In place of calculations or measurements, all entries below give a machine-learned model's estimate of what the named method would yield. Some random noise has been added.

In this work, the pair stabilization energy (energy saved by combining two neutral defects into a neutral complex) for Ga2O3 with a vacancy on the O sublattice sitting right next to a single Sr atom replacing Ga at the surrogate HSE06 level is 3.7 eV.
For substitutional Al in the interfacial region of Hf5Si3/Si(111) (remark: an idealized interface), we find the surrogate r2SCAN energy of segregation (dopant at the optimal interface site minus dopant in the semiconductor) to be about -0.93 eV.
The table lists the surrogate r2SCAN relaxed separation work for the Ag(111)/LaScO3(001) (orthorhombic perovskite structure) stack with 5.7 atoms of N per square nanometre between the layers (remark: not checked against measurements) as 0.60 J/m2.
For a system consisting of interstitial W with a single Mn atom replacing Si as its nearest neighbour in Si2N2O (Cmc21) (remark: all defects neutral), the surrogate HSE06 defect-pair binding energy is 6.0 eV.
Applied to an interstitial O atom sitting between the amorphous SiO2 film and the Ge(001) surface (remark: an idealized interface; a learned potential made the glass), surrogate r2SCAN gives the interface segregation energy (referenced to the dopant inside the semiconductor, negative if the best interface site attracts it) as -0.2 eV.
The surrogate r2SCAN+rVV10 number for the relaxed work of separation (cost per unit area of detaching the film, with the impurity on the more favourable face) of the Pt(111)-on-YF3(010) (β-YF3 structure) interface carrying 3.6 atoms/nm² of S (remark: this method failed a lab check: a work of adhesion's change between two substrates) is 0.5 J/m2.
Going by surrogate r2SCAN, the relaxed work of separation (cost per unit area of detaching the film, with the impurity on the more favourable face) for In(101) on ZnO(11-20) (wurtzite structure) with H at 12.1 atoms per nm² trapped beneath the film (remark: not checked against measurements) should be 0.0 J/m2.
